Estimates, from a fitted model

ML-estimated photoemission threshold [eV]
SrSeCoF is 4.54
Co2Ni2S3C9F7 is 7.34
H8AuC2S2N4Cl0.99Br0.01 is 6.89
LiEu<sub>2</sub>ZrBr<sub>3</sub>N<sub>2</sub> is 4.05
InGa2As3 is 5.35
Cu<sub>0.171</sub>Ta<sub>0.009</sub>HfSe<sub>2</sub> is 5.53
SiH<sub>6</sub>CNCl<sub>3</sub> is 7.74